These calculated values have been blurred a little, so none is exact

Within approximate HSE06, the H_i-H_i complex in tetragonal SnO is found to have a ε(+2/0) − E_V of -0.22 eV. Within approximate HSE06, substitutional Si on the B sublattice paired with a H interstitial in zinc-blende BAs is found to have a binding energy (positive if they attract) (Fermi level at the conduction band's bottom) of 1.01 eV. Within approximate r2SCAN, Sn in interstitial configuration [0] in Ge (Fd-3m) (diamond-cubic) (remark: The lowest form's or the saddle's largest moves, in the smaller cell and then in HSE06, add up to over 0.8 Å, so HSE06's value is less sure) is found to have a rate-limiting migration barrier (in all three dimensions) of 1.04 eV. Within approximate HSE06, the nearest-neighbour configuration of Ga occupying one As site and a single Ga atom replacing As in zinc-blende GaAs is found to have a binding energy (positive if they attract) (Ga_As(0) + Ga_As(+1) → Ga_As–Ga_As(+1)) of 0.75 eV. Within approximate HSE06, a V_O vacancy in HfZrO4 (Pc) (an ordered alloy) is found to have a transition level for -1/-2 relative to the VBM of 5.2 eV. Cd on Ga's site next to Cd on Ga's site in zinc-blende GaP was studied in approximate HSE06, where its transition level above valence band (-1/-2) equals 0.01 eV. The Be_Al-Mg_Al pair in 2H-AlN was studied in approximate HSE06, where its E_C − ε(-1/-2) equals 4.02 eV. Within approximate HSE06, the Si_C-Si_C pair in C (Fd-3m) is found to have a E_C − ε(0/-2) of -0.06 eV. Sb_i(+3) in 3C-SiC was studied in approximate HSE06 (remark: r2SCAN's barrier changed by -0.59 eV from the smaller supercell to the larger, so it may not be converged in the cell's size; In r2SCAN a form with the displaced host atom further from the guest, or the host further rearranged, lies up to 0.5 eV below the lowest compact form), where its long-range migration barrier (in all three dimensions) equals 3.73 eV. The Ta_Hf-H_i complex in monoclinic HfO2 (P21/c) was studied in approximate HSE06, where its binding energy with pair and constituents neutral equals 2.66 eV. Within approximate HSE06, a complex of the B-on-Be substitution and the Be vacancy at nearest-neighbour separation in wurtzite BeO is found to have a charge transition level (0/-1) below the conduction band minimum of 7.46 eV. The first-neighbour pair formed by Al on the Ge sublattice and N occupying one O site in rutile GeO2 (P42/mnm) was studied in approximate HSE06 (remark: Al_Ge–N_O(+3) has rearranged away from the named sites), where its +3/-1 thermodynamic level (from VBM) equals 1.24 eV. Within approximate HSE06, an Ag_Zn substitution next to substitutional Li on the Zn sublattice in wurtzite ZnO (P63mc) (remark: a level of Li_Zn(0) may be missing; Li_Zn probably holds its hole too weakly here) is found to have a binding energy (positive if they attract) (Fermi level at the valence band's top) of 0.39 eV. The Sr-on-Zr substitution and Sr at a site normally held by Zr on neighbouring sites in monoclinic ZrO2 (P21/c) was studied in approximate HSE06 (remark: the host may rearrange around Sr_Zr–Sr_Zr(-2); the host may rearrange around Sr_Zr(0)), where its association energy for Sr_Zr(-2) + Sr_Zr(0) → Sr_Zr–Sr_Zr(-2) equals 1.21 eV. The F interstitial, q = -1 in SiGe (ordered zinc-blende) was studied in approximate r2SCAN, where its energy barrier for diffusion (excluding formation) (in all three dimensions) equals 0.76 eV. Within approximate HSE06, substitutional C on the N site in the first coordination shell of a vacancy on the O sublattice in Si2N2O (Cmc21) is found to have a stabilization energy of the pair in C_N(0) + v_O(+1) → C_N–v_O(+1) of 1.31 eV. Within approximate r2SCAN, Ta migration by the interstitial mechanism in BN (P63/mmc) (hexagonal, charge +2, unpaired electrons: 3) is found to have a hopping barrier for long-range diffusion (within the (0 0 1) plane) of 1.61 eV. Germanium hopping via vacancies in TiSi2 (Fddd) (C54, on Ti's site, paired with a vacancy of Ti) was studied in approximate r2SCAN, where its kinetic barrier to long-range diffusion (along [1 0 -1]) equals 3.15 eV. Within approximate HSE06, W vacancy in bulk 2H-WS2 is found to have a E(0/-1) − E_VBM of 0.01 eV. Within approximate HSE06, Sn occupying one Si site next to an extra Cl atom between lattice sites in silicon (remark: Sn_Si–Cl_i(+1) is lower with its parts further apart) is found to have a ε(+1/0) referenced to the valence band edge of 0.75 eV. Within approximate HSE06, the nearest-neighbour configuration of an empty Zn lattice site and the Li_Zn substitutional defect in zinc-blende ZnSe (remark: Li_Zn–v_Zn can rearrange into a lower defect) is found to have a transition level for 0/-1 relative to the VBM of -0.22 eV. Within approximate HSE06, a V_Ga vacancy beside In at a Ga site in wurtzite GaN (remark: In_Ga–v_Ga(+1) can rearrange into a lower defect; In_Ga–v_Ga can rearrange into a lower defect) is found to have a fixed-charge binding energy (q = +1) of 0.45 eV. Interstitially diffusing Ni carrying total charge 0 in HfSiO4 (I41/amd) (zircon-type) was studied in approximate r2SCAN, where its migration barrier (along [0 0 1]) equals 0.08 eV. Within approximate HSE06, the F_O-Ti_Ga pair in monoclinic Ga2O3 is found to have a binding energy (attraction positive) for F_O(+1) + Ti_Ga(+1) → F_O–Ti_Ga(+2) of -0.75 eV.